Estimates from a network trained on simulations for known or invented materials

When Ca11InBi4AsN2 (space group P4/mmm) is calculated with ML-r²SCAN+rVV10, the cohesive energy E_c including the spin-orbit interaction is 3.6 eV per atom.
When GeSr2F8 (space group I-42m) is calculated with ML-r2SCAN, the E(VB) − E(VB−1) is 0.01 eV.